Sr5Cu12MnSi6Se24 (space group C2), (310) surface, from the bulk band edges | ML-r2SCAN meta-GGA | ionization potential 4.94 eV
Mn2Fe3Re2PdO16 (space group P21), (101) surface, from the bulk band edges | ML-r²SCAN+U | ionization potential 6.85 eV
InHfSbS5 (space group Cm), (010) surface, from the bulk band edges | ML-r²SCAN+rVV10 | ionization potential 5.99 eV
KCuSc2S4 (space group Cmcm), (011) facet, from the bulk band edges | ML-HSE06 hybrid DFT | ionization potential 5.18 eV
Cs2AgBi (space group Cmcm), (150) facet, from the bulk band edges | ML-r²SCAN+rVV10 | ionization potential 2.41 eV
Ba2Al2Te5 (space group R-3m), (0001) facet, from the bulk band edges | ML-HSE06 hybrid DFT | ionization potential 5.01 eV
SrScAgW2S8 (space group P21), (101) surface, from the bulk band edges | ML-r²SCAN+rVV10 | ionization potential 5.77 eV
Ca2ZnO3 (space group Imm2), (100) facet, from the bulk band edges | ML-r2SCAN meta-GGA | ionization potential 4.28 eV
Po2O3F2 (space group P-1), (1-10) surface, from the bulk band edges | ML-HSE06 hybrid DFT | ionization potential 7.21 eV
NaCuUTe3 (space group Cmcm), (130) facet, from the bulk band edges | ML-r²SCAN+rVV10 | ionization potential 4.60 eV
Mg2ZnN2 (space group Ibca), (111) facet, from the bulk band edges | ML-r2SCAN meta-GGA | ionization potential 3.73 eV
CaSc2O4 (space group P-1), (01-1) surface, from the bulk band edges | ML-r2SCAN meta-GGA | ionization potential 5.60 eV
LiBiP2Se3S3 (space group Pmc2_1), (010) facet, from the bulk band edges | ML-r²SCAN+rVV10 | ionization potential 6.25 eV
ZrRuO4 (space group Cmmm), (021) facet, from the bulk band edges | ML-r2SCAN meta-GGA | ionization potential 5.66 eV
Ba2Hf2Si4PbO16 (space group P-1), (11-2) facet, from the bulk band edges | ML-r2SCAN meta-GGA | ionization potential 7.34 eV
BaBeGeO4 (space group Pna21), (110) surface, from the bulk band edges | ML-r2SCAN meta-GGA | ionization potential 6.29 eV
rhodonite (CaMn4Si5O15), (001) facet, from the bulk band edges | ML-r²SCAN+U | ionization potential 5.80 eV
Sr3VO5 (space group P4/nbm), (100) surface, from the bulk band edges | ML-r²SCAN+U | ionization potential 2.14 eV
Sr2O(O3) (space group P42), (110) surface, from the bulk band edges | ML-HSE06 hybrid DFT | ionization potential 5.06 eV
CuSiO3 (space group R-3), (4-3-11) facet, from the bulk band edges | ML-HSE06 hybrid DFT | ionization potential 8.11 eV
YAlO3 (space group Imma), (121) facet, from the bulk band edges | ML-r²SCAN+U | ionization potential 7.17 eV
Ra3SrTa2O9 (space group P-3m1), (01-12) facet, from the bulk band edges | ML-r2SCAN meta-GGA | ionization potential 5.24 eV
La4NSe3F3 (space group P6_3mc), (10-11) facet, from the bulk band edges | ML-HSE06 hybrid DFT | ionization potential 5.44 eV
MgPbBr4 (space group P321), (30-32) surface, from the bulk band edges | ML-HSE06 hybrid DFT | ionization potential 7.39 eV